formula  symmetry  functional  result
LiBa2Mn2N3  C2/c  ML-HSE06  high-frequency dielectric constant 7.8
AgBeVO4  Pnma  ML-HSE06  high-frequency dielectric constant 4.1
Er3GaS6  Cmc21  ML-HSE06  high-frequency dielectric constant 5.7
LaGaWO6  P21/c  ML-HSE06  high-frequency dielectric constant 4.2
Ca8Zn2GeBO13  C2/c  ML-HSE06  high-frequency dielectric constant 3.6
Nd3CoGaS7  P63  ML-r2SCAN  ε_elec from r2SCAN 7.0
La2ZrO5  C2/c  ML-r2SCAN  high-frequency dielectric constant 4.5
Ag3Mo2Br9  P63/m  ML-r²SCAN+U+rVV10 and HSE06  high-frequency dielectric constant 4.5
SrBAsO5  P3121  ML-HSE06  high-frequency dielectric constant 2.8
YCuSnS3  P21/m  ML-PBEsol+U  high-frequency dielectric constant 9
UO3  P-1  ML-r²SCANh  high-frequency dielectric constant 4.7
LaLiTeS  P21/c  ML-r2SCAN  ε_elec from r2SCAN 7.0